# Approximate values from a learned model for known or invented materials

Task: estimate the ML-r²SCAN+rVV10 with HSE06 band edges result for the columbite CaNb$_{2}$O$_{6}$(010)/cubic Si(110) heterojunction, lattice match 2.
Answer: hole barrier from CaNb$_{2}$O$_{6}$ into Si -4.15 eV

Task: estimate the ML model of a dielectric-dependent hybrid + spin-orbit coupling result for β-Al0.75In0.5Ga0.75O3/β-Al0.25In0.5Ga1.25O3 on β-In0.25Ga1.75O3(−201) (remark: this method failed a lab check).
Answer: electron barrier from β-Al$_{0.75}$In$_{0.5}$Ga$_{0.75}$O$_{3}$ into β-Al$_{0.25}$In$_{0.5}$Ga$_{1.25}$O$_{3}$ -0.23 eV

Q: What does ML-r²SCAN+rVV10 give for the OsO$_{2}$(101) (rutile type)–Mo(110) interface (remark: this method failed a lab check)?
A: The W$_{sep}$ is 4.19 J/m^2.

Q: What does ML-r²SCAN+rVV10 with HSE06 band edges give for the orthorhombic CaSO$_{4}$(100)/cubic CdTe(110) heterojunction?
A: The hole barrier from CaSO$_{4}$ into CdTe is -3.46 eV.

Q: What does ML-r2SCAN meta-GGA give for GaRbK$_{2}$F$_{6}$ (#225)?
A: The hole mass is 7.6 mₑ.

Task: estimate the ML-r²SCAN+rVV10 with HSE06 band edges result for single-layer WSi$_{2}$N$_{4}$ contacted by Cr(110) (remark: this method failed a lab check).
Answer: barrier height Φ$_{Bn}$ 0.43 eV

Q: What does ML-r²SCAN+rVV10 give for a hexagonal Sr(0001)/monoclinic InGa$_{3}$N$_{4}$(010) [wurtzite (11-20)] stack (remark: this method failed a lab check)?
A: The W$_{sep}$ is 1.88 J/m^2.

Q: What does an ML model of a dielectric-dependent hybrid + spin-orbit coupling give for LaInO3/PbZrO3 on KNbO3(001) (remark: this method failed a lab check)?
A: The electron barrier from LaInO$_{3}$ into PbZrO$_{3}$ is -1.23 eV.

Task: estimate the ML-r2SCAN meta-GGA result for MgY$_{2}$GeO$_{6}$ (#14).
Answer: formation energy from the elements -3.16 eV per atom

Task: estimate the ML-r²SCAN, from the Fermi surface result for NiV$_{2}$Si (#123).
Answer: directionally averaged Drude plasma energy 4.06 eV

Q: What does an ML model of a dielectric-dependent hybrid + spin-orbit coupling give for the interface of BaSnO$_{3}$ with CaSnO$_{3}$, (001) orientation, at the in-plane lattice constant of GdScO$_{3}$ (remark: this method failed a lab check)?
A: The electron barrier from BaSnO$_{3}$ into CaSnO$_{3}$ is 1.15 eV.

Task: estimate the ML-r2SCAN meta-GGA result for a-B$_{0.58}$Hf$_{0.33}$Ga$_{0.09}$O$_{1.665}$ (remark: a learned potential made the glass).
Answer: ε$_{s}$ 8.7

Q: What does ML-r2SCAN meta-GGA give for the (0001) FeCrSb$_{2}$ surface (#164)?
A: The O adsorption energy (r2SCAN) is -0.46 eV.

Task: estimate the ML-RPBE result for the (121) MgPd$_{4}$ surface (#87).
Answer: RPBE E$_{ad}$(OH) 0.31 eV

Q: What does ML-r2SCAN meta-GGA give for Ca$_{2}$SeSI$_{4}$O$_{16}$ (#33)?
A: The hole mass is 7.5 mₑ.

Q: What does ML-r²SCAN+rVV10 with HSE06 band edges give for Bi(0001) on LiTaO3(10−10) (lithium niobate structure)?
A: The barrier height Φ$_{Bn}$ is 1.58 eV.

Task: estimate the ML-r²SCAN+rVV10 result for the TaB(111) (CrB type)–Ir(001) interface (remark: this method failed a lab check).
Answer: W$_{sep}$ 5.79 J/m^2

Task: estimate the ML-r2SCAN meta-GGA result for crystalline Nb$_{3}$W in contact with HfO$_{2}$ (remark: a learned potential made the glass).
Answer: unrelaxed work of adhesion 3.08 J/m^2

Task: estimate the ML-r2SCAN meta-GGA result for the (0001) Be$_{3}$Cu$_{2}$B surface (#166).
Answer: E$_{vac}$ − E$_{F}$ 4.70 eV

Q: What does ML-r²SCAN+rVV10 with HSE06 band edges give for the BaO-terminated BaZrO$_{3}$(001) (cubic perovskite type)–Bi(0001) interface?
A: The barrier height Φ$_{Bn}$ is 2.84 eV.

Q: What does ML-r2SCAN meta-GGA give for PdCaSr$_{3}$ (#12)?
A: The estimated electronic band gap is 0.00 eV.

Q: What does ML-r2SCAN meta-GGA give for Cu2BeSnSe4 (I-4)?
A: The clamped-ion permittivity ε$_{∞}$ computed with the r2SCAN functional is 10.9.

Task: estimate the ML-HSE06 hybrid DFT result for a-MgSiO$_{x}$N$_{y}$ (Mg:Si = 63:37, O:N = 74:26) (remark: a learned potential made the glass).
Answer: estimated E$_{g}$ (with band tails) 3.97 eV

Q: What does ML-DFT (PBEsol) give for Ni$_{2}$In$_{8}$TmCa (#160)?
A: The modulus of rigidity is 33.3 GPa.